# Neural-network predictions for known or invented materials

Within ML-r²SCAN+rVV10, an ordered Cd₀.₅Zn₀.₅Se(112) slab (#115) is found to have an ionization potential (IP) of 5.95 eV.
Within ML-r²SCAN+U, the (132) surface of NbV3O10 (P4) is found to have an ionization potential (IP) of 7.98 eV.
Within ML-r²SCAN+rVV10, a Mg₂O₂F₂(111) slab (#12) is found to have an ionization potential (IP) of 5.86 eV.
a MnZrO₃(100) slab (#99) was studied in ML-r²SCAN+U+rVV10, where its ionization potential (IP) equals 4.90 eV.
a Ta₂BaSe₆(100) slab (#55) was studied in ML-r²SCAN+rVV10, where its ionization potential (IP) equals 5.29 eV.
Within ML-DFT-r2SCAN, a MnBaSiO₅(100) slab (#15) is found to have an ionization potential (IP) of 5.71 eV.
Within ML-r²SCAN+U, the (123) surface of CdMnGeO4 (Imma) is found to have an ionization potential (IP) of 4.98 eV.
a CdTl₂Te₂(100) slab (#14) was studied in ML-r²SCAN+rVV10, where its ionization potential (IP) equals 4.45 eV.
The (110) surface of CaGa2SnAs4 (I-42m) was studied in ML-r²SCAN+rVV10, where its ionization potential (IP) equals 4.79 eV.
Within ML-DFT-r2SCAN, a Ti₃Pd₂O₈(110) slab (#212) is found to have an ionization potential (IP) of 6.18 eV.
Within ML-DFT-r2SCAN, a MgNiO₂(100) slab (#33) is found to have an ionization potential (IP) of 4.53 eV.
Within ML-DFT-r2SCAN, a TbYB₂O₆(110) slab (#26) (remark: 4f levels left out) is found to have an ionization potential (IP) of 6.13 eV.
an AlMgBO₄(011) slab (#4) was studied in ML-DFT-r2SCAN, where its ionization potential (IP) equals 6.55 eV.
Within ML-r²SCAN+rVV10, a Hg₂RbCl₅(101̄4) slab (#146) is found to have an ionization potential (IP) of 7.16 eV.
The (0001) surface of BaSr6O(PO4)4 (R-3m) was studied in ML-DFT-r2SCAN, where its ionization potential (IP) equals 4.25 eV.
The (010) surface of SiAs2 (Pmc21) was studied in ML-DFT-r2SCAN, where its ionization potential (IP) equals 5.38 eV.